Estimated by a model fitted to DFT

4H-SiC [P6₃mc], Ti_Si-Ti_Si associate / ML-estimated HSE06 / pairing energy for Ti_Si⁰ + Ti_Si⁰ ⇌ (Ti_Si-Ti_Si)⁰ (positive means attraction): 0.11 eV
rhombohedral perovskite AlLaO₃, Clᵢ-Cd_La associate / ML-HSE06 / pairing energy for neutral defects (positive means attraction): 2.4 eV